According to ML-r²SCAN+rVV10 with HSE06 band edges, a R3m GeTe(11-20)/P6$_3$/mmc MoTe$_2$(0001) junction, coincidence cell 2 has a hole barrier from GeTe into MoTe$_2$ of 0.46 eV.
At the ML-r²SCAN+rVV10 level, a-HfAlSiO$_x$N$_y$ (Hf:Al:Si = 75:22:3, O:N = 80:20) (remark: a learned potential made the glass) shows a volumetric mass density of 8.45 g/cm³.